ML-r2SCAN meta-GGA gives Ba2InO3F [P4/nmm] a dimensionless Fröhlich hole–phonon coupling constant of 4.9. ML-r2SCAN meta-GGA gives Pb2NiCuSb2 [R3m] a degree of spin polarization of the current of 21 %. ML-HSE06 hybrid DFT predicts that Na4Al3Te6Br [R3] has an estimated smallest direct gap of 3.23 eV. ML-r2SCAN with HSE06 band edges gives an Al_N center in Mg3AlN3 [P21/c] (growth conditions giving the lowest defect formation energy) (remark: further charges may be stable) an energy of formation for net charge +2 with the electron chemical potential at the VBM of 2.32 eV. ML-r2SCAN+rVV10 predicts that the Hf-terminated SrHfO3 (101)/Pb (001) interface (remark: this method failed a lab check) has a W_adh (upper limit 2 × metal surface energy) of 0.59 J/m^2. ML-r2SCAN+rVV10 predicts that I4/mcm Zr2Si (101) deposited on Fm-3m BaF2 (110), fit 3 has a closest atomic contact across the interface of 2.13 angstrom. ML-r2SCAN meta-GGA gives Sc3GeAs3Au2 [Pmmn] a ρλ along the worst axis of 86 ×10⁻¹⁶ Ω m². ML-r2SCAN meta-GGA predicts that Mg2RuH4 [Cmcm] has a width of the largest phonon bandgap of 654 1/cm.